Calculated results with some random noise added

With approximate HSE06, we obtain for Fe on Al's site in wurtzite AlN (P63mc) a transition level above valence band (0/-1) of 3.86 eV.

Calculations on the (Si_Ga + As_Ga) complex in GaAs with approximate HSE06 yield a transition level above valence band (+2/+1) of 0.44 eV.

Calculations on the (N_O + Mg_Sc) complex in cubic Sc2O3 with approximate HSE06 yield a transition level above valence band (+3/+2) of 1.05 eV.

With approximate HSE06, we obtain for the (F_i + O_F) complex in cubic CaF2 (remark: O_F–F_i(-2) is lower with its parts further apart) a transition level above valence band (-1/-2) of 4.96 eV.